At the ML-HSE06 + spin-orbit coupling level, the MgSe–CdₓMg₁₋ₓSe (x = 0.6875) heterointerface, pseudomorphic on Hg₀.₀₆₂₅Zn₀.₉₃₇₅Te(001) (remark: this method failed a lab check) shows a hole barrier from the first layer into the second of -0.50 eV.
According to ML-HSE06 + spin-orbit coupling, the CdS–In₀.₁₈₇₅Ga₀.₈₁₂₅As₀.₂₅Sb₀.₇₅ heterointerface, pseudomorphic on GaSb(110) (remark: this method failed a lab check) has a hole barrier from the first layer into the second of -1.77 eV.
According to ML-HSE06 + spin-orbit coupling, the Zn₀.₆₂₅Mg₀.₃₇₅S₀.₈₇₅Te₀.₁₂₅–ZnSe₁₋ₓTeₓ (x = 0.0625) heterointerface, pseudomorphic on Si(001) (remark: this method failed a lab check) has a hole barrier from the first layer into the second of -0.51 eV.
According to ML-HSE06 + spin-orbit coupling, the InₓGa₁₋ₓSb (x = 0.0625)–In₀.₈₁₂₅Ga₀.₁₈₇₅As₀.₈₁₂₅Sb₀.₁₈₇₅ heterointerface, pseudomorphic on AlAs₀.₁₂₅Sb₀.₈₇₅(001) (remark: this method failed a lab check) has a hole barrier from the first layer into the second of 0.42 eV.
According to ML-HSE06 + spin-orbit coupling, the In₀.₆₈₇₅Al₀.₃₁₂₅As₀.₈₇₅P₀.₁₂₅–CdₓMg₁₋ₓS (x = 0.6875) heterointerface, pseudomorphic on GaAs(001) (remark: this method failed a lab check) has a hole barrier from the first layer into the second of 1.68 eV.
According to ML-HSE06 + spin-orbit coupling, the ZnₓCd₁₋ₓSe (x = 0.5625)–Zn₀.₉₃₇₅Mg₀.₀₆₂₅Se₀.₀₆₂₅Te₀.₉₃₇₅ heterointerface, pseudomorphic on InP(001) (remark: this method failed a lab check) has a hole barrier from the first layer into the second of -0.91 eV.
According to ML-HSE06 + spin-orbit coupling, the InSb–AlₓGa₁₋ₓSb (x = 0.125) heterointerface, pseudomorphic on InSb(001) (remark: this method failed a lab check) has a hole barrier from the first layer into the second of -0.21 eV.
At the ML-HSE06 + spin-orbit coupling level, the InₓGa₁₋ₓSb (x = 0.0625)–Al₀.₃₇₅Ga₀.₆₂₅As₀.₁₈₇₅Sb₀.₈₁₂₅ heterointerface, pseudomorphic on InSb(001) (remark: this method failed a lab check) shows a hole barrier from the first layer into the second of 0.14 eV.
At the ML-HSE06 + spin-orbit coupling level, the InP–Zn₀.₁₈₇₅Cd₀.₆₂₅Mg₀.₁₈₇₅Se heterointerface, pseudomorphic on GaSb(110) (remark: this method failed a lab check) shows a hole barrier from the first layer into the second of 0.65 eV.
At the ML-HSE06 + spin-orbit coupling level, In0.375Al0.625As/Al0.3125Ga0.6875As0.5Sb0.5 on GaAs(001) (remark: this method failed a lab check) shows a hole barrier from the first layer into the second of -0.72 eV.
At the ML-HSE06 + spin-orbit coupling level, the InₓAl₁₋ₓP (x = 0.3125)–AlₓGa₁₋ₓP (x = 0.375) heterointerface, pseudomorphic on Al₀.₁₈₇₅Ga₀.₈₁₂₅As(001) (remark: this method failed a lab check) shows a hole barrier from the first layer into the second of -0.29 eV.
According to ML-HSE06 + spin-orbit coupling, the ZnₓCd₁₋ₓSe (x = 0.4375)–Hg₀.₁₈₇₅Zn₀.₅Cd₀.₃₁₂₅Se heterointerface, pseudomorphic on Zn₀.₆₂₅Cd₀.₃₇₅Se(001) (remark: this method failed a lab check) has a hole barrier from the first layer into the second of -0.11 eV.
At the ML-HSE06 + spin-orbit coupling level, the HgₓCd₁₋ₓTe (x = 0.375)–CdSe₁₋ₓTeₓ (x = 0.625) heterointerface, pseudomorphic on CdTe(001) (remark: this method failed a lab check) shows a hole barrier from the first layer into the second of 0.28 eV.
At the ML-HSE06 + spin-orbit coupling level, the In₀.₂₅Al₀.₄₃₇₅Ga₀.₃₁₂₅As–GaAs₁₋ₓPₓ (x = 0.125) heterointerface, pseudomorphic on AlP₀.₈₁₂₅Sb₀.₁₈₇₅(001) (remark: this method failed a lab check) shows a hole barrier from the first layer into the second of -0.07 eV.
At the ML-HSE06 + spin-orbit coupling level, the Al₀.₇₅Ga₀.₂₅As₀.₆₈₇₅Sb₀.₃₁₂₅–InP heterointerface, pseudomorphic on Ge(001) (remark: this method failed a lab check) shows a hole barrier from the first layer into the second of 0.47 eV.
At the ML-HSE06 + spin-orbit coupling level, the Ge–ZnₓMg₁₋ₓSe (x = 0.3125) heterointerface, pseudomorphic on InP(001) (remark: this method failed a lab check) shows a hole barrier from the first layer into the second of 2.10 eV.
According to ML-HSE06 + spin-orbit coupling, the In₀.₁₂₅Al₀.₆₈₇₅Ga₀.₁₈₇₅N–ZnO heterointerface, pseudomorphic on GaN(0001) (remark: this method failed a lab check) has a hole barrier from the first layer into the second of -0.41 eV.
At the ML-HSE06 + spin-orbit coupling level, the AlₓGa₁₋ₓAs (x = 0.25)–InₓAl₁₋ₓP (x = 0.375) heterointerface, pseudomorphic on InP(110) (remark: this method failed a lab check) shows a hole barrier from the first layer into the second of 0.58 eV.
At the ML-HSE06 + spin-orbit coupling level, Hg0.625Zn0.375Se0.0625Te0.9375/CdS0.375Te0.625 on ZnTe(001) (remark: this method failed a lab check) shows a hole barrier from the first layer into the second of 0.54 eV.
According to ML-HSE06 + spin-orbit coupling, Si0.75Ge0.15625Sn0.09375/Si0.3125Ge0.6875 on Si0.5625Ge0.4375(001) (remark: this method failed a lab check) has a hole barrier from the first layer into the second of -0.19 eV.
According to ML-HSE06 + spin-orbit coupling, the In₀.₈₁₂₅Al₀.₁₈₇₅As₀.₆₂₅P₀.₃₇₅–AlAs₁₋ₓPₓ (x = 0.4375) heterointerface, pseudomorphic on GaSb(001) (remark: this method failed a lab check) has a hole barrier from the first layer into the second of 0.11 eV.
According to ML-HSE06 + spin-orbit coupling, the AlSb–In₀.₃₇₅Ga₀.₆₂₅As₀.₃₁₂₅Sb₀.₆₈₇₅ heterointerface, pseudomorphic on InAs(001) (remark: this method failed a lab check) has a hole barrier from the first layer into the second of -0.32 eV.
At the ML-HSE06 + spin-orbit coupling level, Zn0.9375Mg0.0625S0.25Se0.625Te0.125/AlAs0.1875P0.625Sb0.1875 on ZnSe(001) (remark: this method failed a lab check) shows a hole barrier from the first layer into the second of -0.50 eV.
At the ML-HSE06 + spin-orbit coupling level, the InₓGa₁₋ₓAs (x = 0.8125)–Al₀.₄₃₇₅Ga₀.₅₆₂₅As₀.₂₅Sb₀.₇₅ heterointerface, pseudomorphic on GaSb(001) (remark: this method failed a lab check) shows a hole barrier from the first layer into the second of -0.27 eV.
At the ML-HSE06 + spin-orbit coupling level, the HgₓMg₁₋ₓS (x = 0.5)–InₓGa₁₋ₓAs (x = 0.3125) heterointerface, pseudomorphic on InP(001) (remark: this method failed a lab check) shows a hole barrier from the first layer into the second of -1.30 eV.
According to ML-HSE06 + spin-orbit coupling, the In₀.₀₆₂₅Ga₀.₉₃₇₅As₀.₈₇₅Sb₀.₁₂₅–AlₓGa₁₋ₓAs (x = 0.9375) heterointerface, pseudomorphic on GaAs(001) (remark: this method failed a lab check) has a hole barrier from the first layer into the second of 0.80 eV.
At the ML-HSE06 + spin-orbit coupling level, Al0.8125Ga0.1875P/Ge on Al0.8125Ga0.1875As(110) (remark: this method failed a lab check) shows a hole barrier from the first layer into the second of -1.44 eV.
According to ML-HSE06 + spin-orbit coupling, the GaAs–In₀.₄₃₇₅Al₀.₃₁₂₅Ga₀.₂₅P heterointerface, pseudomorphic on GaAs(001) (remark: this method failed a lab check) has a hole barrier from the first layer into the second of 0.65 eV.
At the ML-HSE06 + spin-orbit coupling level, In0.1875Ga0.8125As0.5625P0.4375/GaAs on GaAs0.625P0.375(001) (remark: this method failed a lab check) shows a hole barrier from the first layer into the second of -0.18 eV.
At the ML-HSE06 + spin-orbit coupling level, AlAs/In0.875Ga0.125As0.5P0.5 on Al0.8125Ga0.1875Sb(001) (remark: this method failed a lab check) shows a hole barrier from the first layer into the second of -0.11 eV.
At the ML-HSE06 + spin-orbit coupling level, the In₀.₆₂₅Ga₀.₃₇₅As₀.₂₅P₀.₇₅–In₀.₁₈₇₅Al₀.₈₁₂₅P₀.₈₇₅Sb₀.₁₂₅ heterointerface, pseudomorphic on GaAs(001) (remark: this method failed a lab check) shows a hole barrier from the first layer into the second of 0.27 eV.
According to ML-HSE06 + spin-orbit coupling, In0.375Ga0.625As0.3125Sb0.6875/Al0.5Ga0.5As0.25Sb0.75 on In0.625Al0.375As(001) (remark: this method failed a lab check) has a hole barrier from the first layer into the second of 0.30 eV.